(001) Tl3Sc2US6 surface (space group No. 12), from the bulk band edges / ML-HSE / ionization potential: 3.46 eV
(01-13) silicon disulfide surface (space group No. 164), from the bulk band edges / ML-r²SCAN+rVV10 / ionization potential: 6.78 eV
Pb3SrTe4 (space group P4/mmm), (001) surface, from the bulk band edges / ML-r²SCAN+rVV10 / ionization potential: 4.68 eV
(10-1) C7H11KO9S surface (space group No. 2), from the bulk band edges / ML-HSE / ionization potential: 6.25 eV
MgV6P4Pt2O24 (space group P-4), (100) surface, from the bulk band edges / ML-r²SCAN+U / ionization potential: 6.19 eV
(110) Pr4P2O3 surface (space group No. 62), from the bulk band edges / ML-r²SCAN+rVV10 (remark: 4f levels left out) / ionization potential: 3.57 eV
Cs2CeBr6 (space group P4bm), (100) surface, from the bulk band edges / ML-r²SCAN+rVV10 / ionization potential: 6.56 eV
Sr4Sb2O (space group I-42d), (211) surface, from the bulk band edges / ML-r²SCAN / ionization potential: 3.10 eV
(11-20) MgZnOS surface (space group No. 160), from the bulk band edges / ML-HSE / ionization potential: 6.37 eV
(10-10) CsNaSeF6 surface (space group No. 149), from the bulk band edges / ML-r²SCAN / ionization potential: 6.46 eV
ZnSi2O5 (space group Cccm), (111) surface, from the bulk band edges / ML-r²SCAN / ionization potential: 7.79 eV
(10-11) CsZnAs surface (space group No. 187), from the bulk band edges / ML-HSE / ionization potential: 3.04 eV
(110) PtSi6Ga2O8 surface (space group No. 225), from the bulk band edges / ML-r²SCAN / ionization potential: 5.33 eV
(20-1) lead metatantalate surface (space group No. 15), from the bulk band edges / ML-HSE / ionization potential: 7.34 eV
Ba2MgGa2P4 (space group C2/m), (510) surface, from the bulk band edges / ML-r²SCAN / ionization potential: 3.83 eV
MgWO4 (space group C2/m), (110) surface, from the bulk band edges / ML-HSE / ionization potential: 8.11 eV
(021) CaAl2SiS6 surface (space group No. 66), from the bulk band edges / ML-r²SCAN / ionization potential: 6.96 eV
(10-1) Sr2PrSbO6 surface (space group No. 14), from the bulk band edges / ML-r²SCAN (remark: 4f levels left out) / ionization potential: 5.81 eV
(010) C9H19BN4O5 surface (space group No. 9), from the bulk band edges / ML-HSE / ionization potential: 6.64 eV
(201) BaGa2Sb2 surface (space group No. 62), from the bulk band edges / ML-HSE / ionization potential: 3.82 eV
(001) Bi2FeGeO6 surface (space group No. 14), from the bulk band edges / ML-HSE / ionization potential: 4.61 eV
(110) cadmium iodate surface (space group No. 4), from the bulk band edges / ML-r²SCAN+U / ionization potential: 7.46 eV
(210) Ga3O4 surface (space group No. 10), from the bulk band edges / ML-r²SCAN / ionization potential: 6.70 eV
Cs2Ba(NO3)4 (space group P-1), (001) surface, from the bulk band edges / ML-HSE / ionization potential: 7.51 eV
(01-1) scandium arsenate surface (space group No. 2), from the bulk band edges / ML-r²SCAN / ionization potential: 8.22 eV
MgGaAlON2 (space group Cmc21), (100) surface, from the bulk band edges / ML-r²SCAN / ionization potential: 5.56 eV
InMoAsO6 (space group P21/c), (10-1) surface, from the bulk band edges / ML-HSE / ionization potential: 8.17 eV
(10-1) Cs2Rb2TiO4 surface (space group No. 2), from the bulk band edges / ML-r²SCAN / ionization potential: 2.74 eV
Hg2CaO3 (space group Cmc21), (100) surface, from the bulk band edges / ML-r²SCAN+rVV10 / ionization potential: 5.48 eV
(20-3) Tl2LaS4Cl surface (space group No. 12), from the bulk band edges / ML-r²SCAN+rVV10 / ionization potential: 5.44 eV
(100) CdV2S6 surface (space group No. 15), from the bulk band edges / ML-HSE / ionization potential: 6.58 eV
Al4BiB2As3O18 (space group P-1), (100) surface, from the bulk band edges / ML-HSE / ionization potential: 8.76 eV